According to ML-r2SCAN+U, Ga4CuTi3O12 [Im-3m] has a ν of 0.338.